{"formula": "Ca3Sm2Pa2O11", "sg": "I41/a", "xc": "ML-DFT (r2SCAN)", "static relative permittivity": 21.3}
{"formula": "KHgF3", "sg": "R3c", "xc": "ML-r2SCAN and HSE06", "static relative permittivity": 9.0}